Formula; Space group; System; Theory; Remark; Transition level above valence band (+1/0) [eV]
rhombohedral ZnPbF6; #148; F self-interstitial; ML-HSE06; further charges may be stable; 1.00